These calculated values have been blurred a little, so none is exact

elemental silicon, platinum–oxygen complex (Pt<sub>Si</sub>–O<sub>i</sub>) by approximate HSE06 → binding energy (positive if they attract) (Pt_Si(-1) + O_i(0) → Pt_Si–O_i(-1)) 0.4 eV
HfZrO4 [Pc], Ag migration by the interstitial mechanism, ordered ferroelectric, charge +1 by approximate r2SCAN → migration barrier (along [1 0 0]) 1.59 eV
beta-gallia, aluminum–carbon complex (Al<sub>Ga</sub>–C<sub>O</sub>) by approximate HSE06 (remark: Al_Ga–C_O(+4) has rearranged away from the named sites) → binding energy (positive if they attract) (Fermi level at mid-gap) -0.37 eV
4H-SiC [P63mc], Al on Si's site next to Cl on C's site by approximate HSE06 → binding energy (positive if they attract) (Al_Si(-1) + Cl_C(+3) → Al_Si–Cl_C(+2)) 2.09 eV
monoclinic zirconium oxide, hafnium–lanthanum complex (Hf<sub>Zr</sub>–La<sub>Zr</sub>) by approximate HSE06 → binding energy (positive if they attract) (Hf_Zr(0) + La_Zr(0) → Hf_Zr–La_Zr(0)) 0.52 eV
2H-molybdenum(IV) sulfide, carbon–tungsten complex (C<sub>S</sub>–W<sub>Mo</sub>) by approximate HSE06 → transition level below conduction band (0/-1) 1.31 eV
monoclinic hafnium dioxide, lutetium–magnesium complex (Lu<sub>Hf</sub>–Mg<sub>Hf</sub>) by approximate HSE06 (remark: the host may rearrange around Lu_Hf–Mg_Hf(-1)) → transition level above valence band (-1/-3) 1.76 eV
θ-aluminium oxide [C2/m], magnesium–silicon complex (Mg<sub>Al</sub>–Si<sub>Al</sub>) by approximate HSE06 → binding energy (positive if they attract) (Mg_Al(0) + Si_Al(+1) → Mg_Al–Si_Al(+1)) 0 eV
wurtzite GaN [P63mc], B on Ga's site next to a vacancy of Ga by approximate HSE06 (remark: B_Ga–v_Ga can rearrange into a lower defect) → binding energy (positive if they attract) (B_Ga(0) + v_Ga(-3) → B_Ga–v_Ga(-3)) 0.8 eV
yttrium aluminium garnet [Ia-3d], N<sub>i</sub> diffusion, garnet, q = -1 by approximate HSE06 → migration barrier (along [1 1 -1]) 1.58 eV
magnesium monoxide, gallium–hydrogen complex (Ga<sub>Mg</sub>–H<sub>i</sub>) by approximate HSE06 → binding energy (positive if they attract) (Ga_Mg(+1) + H_i(-1) → Ga_Mg–H_i(0)) 1.31 eV
calcium difluoride [Fm-3m], Ru<sub>i</sub> diffusion, fluorite-type, q = +1, unpaired electrons: 3 by approximate r2SCAN (remark: 1 of the search's elastic bands or relaxations gave no result, which could hide a lower path; r2SCAN's barrier changed by -0.36 eV from the smaller supercell to the larger, so it may not be converged in the cell's size) → migration barrier (in all three dimensions) 2.76 eV
C [Fd-3m], Ge on C's site next to N on C's site by approximate HSE06 → binding energy (positive if they attract) (Ge_C(0) + N_C(0) → Ge_C–N_C(0)) 0.77 eV
boron nitride [P6<sub>3</sub>/mmc], Fe<sub>i</sub> diffusion, hexagonal, q = +1, unpaired electrons: 3 by approximate HSE06 → migration barrier (within the (0 0 1) plane) 0.35 eV
yttrium(III) oxide [Ia-3], germanium–vacancy pair moving on the yttrium sublattice, bixbyite, q = -2 by approximate HSE06 → migration barrier (in all three dimensions) 1.96 eV
sinoite (disilicon dinitride oxide), carbon–nitrogen complex (C<sub>N</sub>–N<sub>O</sub>) by approximate HSE06 → binding energy (positive if they attract) (between neutral defects) -0.04 eV